Surrogate-model predictions

* InS (100)/CaCd2Sb2 (0001) interface: surrogate r2SCAN+rVV10 work of interfacial separation 0.44 J/m²
* Ni2Ge (100)/Tm (10-11) interface: surrogate r2SCAN+rVV10 work of interfacial separation 3.56 J/m²
* Ag (111)/NbIr3 (110) interface: surrogate r2SCAN+rVV10 work of interfacial separation 3.12 J/m²
* Fm-3m SnTe(100) on Fm-3m LiF(100): surrogate r2SCAN+rVV10 work of interfacial separation 0.23 J/m²
* Bi2GeO5 (100)/InN (10-10) interface: surrogate r2SCAN+rVV10 work of interfacial separation 1.9 J/m²
* Cu2ZnSnS4 (001)/BaO (100) interface: surrogate r2SCAN+rVV10 work of interfacial separation 1.19 J/m²
* Pt2B (0001)/Mn2Au (103) interface: surrogate r2SCAN+rVV10 work of interfacial separation 3.57 J/m²
* SnF4 (001)/KSnAs (10-10) interface: surrogate r2SCAN+rVV10 work of interfacial separation 0.74 J/m²
* LaOCl (001)/Ba2MgWO6 (100) interface: surrogate r2SCAN+rVV10 work of interfacial separation 0.61 J/m²
* Ce (111)–zircon-type YVO4 (110) interface: surrogate r2SCAN+rVV10 (remark: this method failed a lab check: a work of adhesion's change between two substrates) work of separation (WoS) 1.92 J/m²
* BAs (111)A/Ge (111) interface: surrogate r2SCAN+rVV10 work of interfacial separation 2.09 J/m²
* hexagonal BN (0001)/ZnGeO3 (0001) interface: surrogate r2SCAN+rVV10 work of interfacial separation 0.53 J/m²
* Nb3Si (100)/TbZn (100) interface: surrogate r2SCAN+rVV10 work of interfacial separation 3.47 J/m²
* BeO2H2 (101)/KBiS2 (10-14) interface: surrogate r2SCAN+rVV10 work of interfacial separation 0.44 J/m²
* Cu (001)–GeO2 (100) (rutile type) interface: surrogate r2SCAN+rVV10 (remark: this method failed a lab check: a work of adhesion's change between two substrates) work of separation (WoS) 0.88 J/m²
* NaBr (100)/Sr2Si (001) interface: surrogate r2SCAN+rVV10 work of interfacial separation 0.48 J/m²
* CrI3 (0001)/K2S (111) interface: surrogate r2SCAN+rVV10 work of interfacial separation 0.21 J/m²
* NbO (100)/Sr2Nb2O7 (010) interface: surrogate r2SCAN+rVV10 (remark: this method failed a lab check: work of separation) work of interfacial separation 2.15 J/m²
* cubic TaN (100)/Xe (100) interface: surrogate r2SCAN+rVV10 (remark: this method failed a lab check: work of separation) work of interfacial separation 0.26 J/m²
* Cd (0001)/RbTmS2 (0001) interface: surrogate r2SCAN+rVV10 (remark: this method failed a lab check: work of separation) work of interfacial separation 0.25 J/m²
* Nb5Si3 (110)/cubic GeTe (110) interface: surrogate r2SCAN+rVV10 (remark: this method failed a lab check: work of separation) work of interfacial separation 2.51 J/m²
* Te3SeO8 (001)/ZnV2O6 (001) interface: surrogate r2SCAN+rVV10 work of interfacial separation 0.55 J/m²
* SrNb4O6 (001)/In4Se3 (010) interface: surrogate r2SCAN+rVV10 (remark: this method failed a lab check: work of separation) work of interfacial separation 0.6 J/m²
* PtGe (101)/MgF2 (110) interface: surrogate r2SCAN+rVV10 (remark: this method failed a lab check: work of separation) work of interfacial separation 0.42 J/m²